Rough figures, taken from calculations and perturbed at random

{"formula": "4H-silicon carbide", "case": "fluorine at an interstitial site (F_i)", "xc": "approximate HSE06 hybrid DFT", "trap level Et − Ev (1-/1+) [eV]": 1.25}
{"formula": "ferroelectric orthorhombic hafnia", "case": "zirconium–silicon defect pair (ZrHf–SiHf)", "xc": "approximate HSE06 hybrid DFT", "trap level Et − Ev (2-/1-) [eV]": 5.15}